Zn₂Li₂B₆Se₁₃ (C2/c, no. 15) by ML-r2SCAN+rVV10 => width of the widest forbidden frequency range between phonon bands 163 cm^-1
VAg₂CsSeS₃ (Fddd, no. 70) by ML-r2SCAN+rVV10 => width of the widest forbidden frequency range between phonon bands 92 cm^-1
Ru₂EuP₂ (I4/mmm, no. 139) by ML-r2SCAN => width of the widest forbidden frequency range between phonon bands 77 cm^-1
RhBi₆O₁₂ (P-1, no. 2) by ML-r2SCAN => width of the widest forbidden frequency range between phonon bands 14 cm^-1
MnBiSe₂Cl (C2/m, no. 12) by ML-r2SCAN => width of the widest forbidden frequency range between phonon bands 0 cm^-1
AlK₇As₈ (P-1, no. 2) by ML-r2SCAN => width of the widest forbidden frequency range between phonon bands 66 cm^-1
Y₃Cs₃Se₄S₂ (P1, no. 1) by ML-r2SCAN+rVV10 => width of the widest forbidden frequency range between phonon bands 16 cm^-1
Cs6Sc3CrBr18 (P-1) by ML-r2SCAN+U+rVV10 => width of the widest forbidden frequency range between phonon bands 44 cm^-1
Mo₂TlO₂F₇ (P-3m1, no. 164) by ML-r2SCAN+U+rVV10 => width of the widest forbidden frequency range between phonon bands 273 cm^-1
BiCs₃Te₃ (Fddd, no. 70) by ML-r2SCAN+rVV10 => width of the widest forbidden frequency range between phonon bands 17 cm^-1
TiPt₂O₆ (Pbcn, no. 60) by ML-r2SCAN => width of the widest forbidden frequency range between phonon bands 31 cm^-1
Sr2Tc2Ag18As6P6O45 (P-1) by ML-r2SCAN => width of the widest forbidden frequency range between phonon bands 208 cm^-1
InRbSiO₄ (P-1, no. 2) by ML-r2SCAN+U => width of the widest forbidden frequency range between phonon bands 214 cm^-1
MoSeI (R3m) by ML-r2SCAN+rVV10 => width of the widest forbidden frequency range between phonon bands 27 cm^-1
Al2InAgGe2Se5 (Pnma) by ML-r2SCAN+rVV10 => width of the widest forbidden frequency range between phonon bands 64 cm^-1
Sc2SnSe5S7 (P2/c) by ML-r2SCAN+rVV10 => width of the widest forbidden frequency range between phonon bands 17 cm^-1
CuGeO₃ (R-3, no. 148) by ML-r2SCAN+U => width of the widest forbidden frequency range between phonon bands 138 cm^-1
Tl14SnH8S7Cl10 (P63/mmc) by ML-r2SCAN+rVV10 => width of the widest forbidden frequency range between phonon bands 1831 cm^-1
SnZrBa₂O₆ (Fm-3m, no. 225) by ML-r2SCAN => width of the widest forbidden frequency range between phonon bands 117 cm^-1
Li2SmLuTe2Se2 (R-3m) by ML-r2SCAN => width of the widest forbidden frequency range between phonon bands 21 cm^-1
GaInSr₂Se₅ (Cmc2₁, no. 36) by ML-r2SCAN+rVV10 => width of the widest forbidden frequency range between phonon bands 13 cm^-1
PtTiGe (P-62m, no. 189) by ML-r2SCAN => width of the widest forbidden frequency range between phonon bands 13 cm^-1
SnZr₂CuS₄ (P-31m, no. 162) by ML-r2SCAN => width of the widest forbidden frequency range between phonon bands 21 cm^-1
KAs4O6I (P6/mmm) by ML-r2SCAN+rVV10 => width of the widest forbidden frequency range between phonon bands 161 cm^-1